The numbers that follow are not calculations or measurements: all are machine-learned estimates of what the specified method would give. Some random noise has been added.

In the ML-DFT (r2SCAN) description of the interface between Sn(100) and C49-structured TiSi$_2$(001) containing Cl at a coverage of 1/2 ML (remark: not checked against measurements), the interfacial work of separation (both surfaces relaxed, impurity retained by the one that binds it more strongly) is 0.3 J m⁻².
According to ML-DFT (r2SCAN), the work of separation after relaxation for Cu(111) deposited over C impurities at 1.1e15 cm⁻² on MoB$_2$(10$\bar{1}$4) (remark: not checked against measurements) equals 1.7 J m⁻².
According to ML-r2SCAN+rVV10, the separation energy per unit area (after relaxation, impurity kept on the side that minimizes the energy) for In(101) on 4H-structured SiC(11$\bar{2}$0) with 6.5 Cl atoms per square nanometre between them (remark: this method failed its lab check) equals 1.2 J m⁻².
Based on ML-r2SCAN+rVV10, the work of separation (relaxed separated slabs minus the joined interface, per unit area, with the impurity on its preferred side) for W(110) bonded to B-terminated Mo$_2$B(001) with N at an areal density of 6.5 nm^-2 in between (remark: this method has passed no lab check, and failed one on pairs that react) is estimated at 3.4 J m⁻².
The ML-DFT (r2SCAN) functional places the relaxed separation work (lower of the values for leaving the impurity on the film or on the substrate) for the Rh(001)/LiNbO$_3$(11$\bar{2}$0) stack with H impurities at 6.1e14 cm⁻² between the layers (remark: not checked against measurements) at 0.87 J m⁻².
ML-DFT (r2SCAN) | the Al(001)/NaF(110) interface after the addition of a sheet density of 5.6e14 O atoms per cm² (remark: not checked against measurements) | relaxed interfacial work of separation | 1.0 J m⁻²
Within ML-DFT (r2SCAN), the separation energy per unit area (after relaxation, impurity kept on the side that minimizes the energy) for Sn(100) bonded to B-terminated ScB$_2$(11$\bar{2}$1) with O at 1/3 monolayer coverage in between (remark: not checked against measurements) comes to 1.3 J m⁻².
Question: For the Au(001)-on-Hf-terminated SrHfO$_3$(101) interface carrying H at an areal density of 7.5 nm^-2 (remark: not checked against measurements), what is the relaxed interfacial work of separation in ML-DFT (r2SCAN)? Answer: 0.5 J m⁻².
For an interface holding Si at an areal density of 7.2 nm^-2 between W(110) and NaF(001) (remark: this method failed a lab check: a work of adhesion's change between two substrates), we find the ML-r2SCAN+rVV10 film-substrate work of separation (including relaxation, with the impurity remaining on the surface where it is more stable) to be 0.36 J m⁻².
In this work, the relaxed film-substrate work of separation for Be(0001) bonded to YB$_2$(10$\bar{1}$1) with O at 0.44 monolayer coverage in between (remark: not checked against measurements) at the ML-DFT (r2SCAN) level is 1.5 J m⁻².
We report the ML-r2SCAN+rVV10 work of separation after relaxation for TiN(001) on rutile-structured TiO$_2$(100) with 1.2e15 atoms/cm² of N trapped beneath the film (remark: this method failed a lab check: a work of adhesion's change between two substrates) as about 0.6 J m⁻².
For reference, the ML-DFT (r2SCAN) relaxed work of separation (cost per unit area of detaching the film, with the impurity on the more favourable face) for TiN(001) bonded to Al-terminated Ti$_2$AlC(0001) with 6.2e14 atoms/cm² of B in between (remark: not checked against measurements) is 1.1 J m⁻².
The value we adopt for the ML-r2SCAN+rVV10 relaxed separation energy per unit area of the Mg(0001)/MoB$_2$(10$\bar{1}$4) interface after the addition of S at a coverage of 1/2 ML (remark: this method has passed no lab check, and failed one on pairs that react) is 1.2 J m⁻².
According to ML-r2SCAN+rVV10, the work of separation (relaxed separated slabs minus the joined interface, per unit area, with the impurity on its preferred side) for Ni(111)/baddeleyite-structured HfO$_2$(001) with Mg at an areal density of 12.6 nm^-2 between film and substrate (remark: this method failed a lab check: a work of adhesion's change between two substrates) equals 1.3 J m⁻².
What does ML-r2SCAN+rVV10 give for the separation energy per unit area (after relaxation, impurity kept on the side that minimizes the energy) of the Sn(100)/B-terminated ScB$_2$(0001) interface after the addition of 1/2 ML of F (remark: this method has passed no lab check, and failed one on pairs that react)? 1.2 J m⁻².
If you need the separation energy per unit area (after relaxation, impurity kept on the side that minimizes the energy) for the Cr(110)/C-terminated WC(0001) junction incorporating an amount of N equivalent to 0.46 ML (remark: not checked against measurements), ML-DFT (r2SCAN) gives 5.0 J m⁻².
Based on ML-r2SCAN+rVV10, the impurity-modified work of separation for an overlayer of Tl(0001) on Si$_2$N$_2$O(110) with 8.9e14 C atoms per square centimetre at the buried interface (remark: this method failed its lab check) is estimated at 1.0 J m⁻².
